- Cd2 Ga3 Pt1 Sc3 in P-62m: ML-r²SCAN Poisson ratio 0.277
- As4 Ba3 in Fdd2: ML-r2SCAN+rVV10 and r2SCAN largest thin-film piezoelectric coefficient e31,f 0.144 C m⁻²
- CaMg17Ta2NiW3Au4 in I4mm: ML-r²SCAN imaginary part of the interband dielectric function at 3 eV 13.4
- bismuth chromite in R3c: ML-r2SCAN shifted to the HSE06 gap direct absorption edge (α = 10 μm⁻¹) 4.09 eV
- As4 Co4 Hf3 in I-42m: ML-r²SCAN in-plane (ab) hole effective mass 2.14 mₑ
- Ag8 Cu2 Si5 Zn5 in P6/mmm: ML-r²SCAN V/N 15.9 Å³ per atom
- Ca1 Cu1 F14 Li1 Tl2 in P-1: ML-r²SCAN largest spin magnetic moment in an atom-centered sphere 0.88 μ_B
- Ag3 I2 O15 Sb5 in P1: ML-r2SCAN with spin–orbit coupling conduction-electron spin splitting 0.8 meV